Estimates, from a fitted model

For each compound: ML-estimated average volume per atom [Å³]; ML-estimated shear modulus [GPa]; ML-estimated bulk modulus B [gigapascals]; ML-estimated highest Raman-active frequency [cm^-1]; ML-estimated formation enthalpy [eV/atom]
Mg0.28Fe0.72CO3 is 9.86 48.3 115 1484 -1.77
CoNbNi1.7Pt0.3 is 12.62 96 227 278 -0.31
HfMn3Ge2O9 (P2_1/c) is 12.23 53 126 809 -2.40
KNdHgSe3 is 29.1 16.2 30.8 210 -1.37
CuCr2Se7 is 21.3 21.6 42.5 296 -0.44
RbCdCuS2 is 23.7 16.9 34.6 313 -0.85
P4As2I3 is 30.6 10.4 16.2 469 -0.08
Ba2FeNiO5 is 14.59 44.3 97 690 -2.22
H8SC6OBr3 is 13.50 4.31 9.1 3223 -0.16
AgZnFeF6 is 12.86 24.7 73 578 -2.28
Zn0.96Co0.04Se (P6_3mc) is 22.7 27.0 65 240 -0.85
CoK2N6O12Sr (Fm-3) is 13.14 14.7 34.6 1447 -0.93
Ga2.88Ge0.12Ir2 is 15.06 67 198 272 -0.47
Ce2Fe5Sn is 17.58 38.2 89 278 -0.26
KEuP2H4CO7 is 12.01 19.7 37.1 2408 -1.96
Sr2MgPAs is 27.4 29.5 45.3 308 -1.19
Tb2Li2Zn is 23.5 15.8 36.3 287 -0.16
Na3YbCo3P3O15 (P63/m) is 11.37 46.3 93 1115 -2.38
Sr2ErRuI6 is 37.2 10.4 21.2 194 -1.48
CsLiCuC4N4 is 17.68 10.4 21.8 2176 -0.07
ScFeSi is 15.14 72 128 380 -0.68
La4Fe6O is 19.71 24.9 70 356 -0.47
Gd5Al2Sb6 is 28.2 34.8 61 247 -0.97
Cu1.88Pb0.12O is 13.38 15.7 98 613 -0.58